| Formula | Functional | Remark | Result |
|---|---|---|---|
| β-Al₁.₂₅In₀.₂₅Ga₀.₅O₃/β-Al₀.₂₅Ga₁.₇₅O₃ heterojunction on a (2̄01) β-Al₀.₇₅In₀.₂₅GaO₃ substrate | an ML model of a dielectric-dependent hybrid + SOC | this method failed a lab check | conduction band offset of β-Al₀.₂₅Ga₁.₇₅O₃ with respect to β-Al₁.₂₅In₀.₂₅Ga₀.₅O₃ -0.61 eV |
| MnTiO3/Sr0.5Pb0.5ZrO3 on KTaO3(001) | an ML model of a dielectric-dependent hybrid + SOC | this method failed a lab check | conduction band offset of Sr₀.₅Pb₀.₅ZrO₃ with respect to MnTiO₃ 0.99 eV |
| β-Al₀.₂₅In₀.₅Ga₁.₂₅O₃/β-In₀.₂₅Ga₁.₇₅O₃ heterojunction on a (010) β-Al₀.₂₅In₀.₂₅Ga₁.₅O₃ substrate | an ML model of a dielectric-dependent hybrid + SOC | this method failed a lab check | conduction band offset of β-In₀.₂₅Ga₁.₇₅O₃ with respect to β-Al₀.₂₅In₀.₅Ga₁.₂₅O₃ 0.05 eV |
| Ba₀.₅Pb₀.₅SnO₃/Ba₀.₅Pb₀.₅Hf₀.₅Ti₀.₅O₃ heterojunction on a (001) PrScO₃ substrate | an ML model of a dielectric-dependent hybrid + SOC | this method failed a lab check | conduction band offset of Ba₀.₅Pb₀.₅Hf₀.₅Ti₀.₅O₃ with respect to Ba₀.₅Pb₀.₅SnO₃ 0.96 eV |